Estimated by a model fitted to DFT

estimated r²SCAN+rVV10 predicts that cubic ZnS(100) with an orthorhombic ZrGe2(010) overlayer (remark: this method failed a lab check: work of separation) has an interface separation energy of 1.8 J m-2.

estimated r²SCAN+rVV10 predicts that tetragonal Fe2B(101) with a trigonal ZrTe2(0001) overlayer has an interface separation energy of 0.92 J m-2.

estimated r²SCAN+rVV10 gives the Al2SiO5(101) (andalusite type)/Be(0001) interface (remark: this method failed a lab check: a work of adhesion's change between two substrates) a work of interfacial separation per unit area of 1.04 J m-2.

estimated r²SCAN+rVV10 predicts that B2 PrMg(111) with a cubic DyH2(111) overlayer has an interface separation energy of 1.32 J m-2.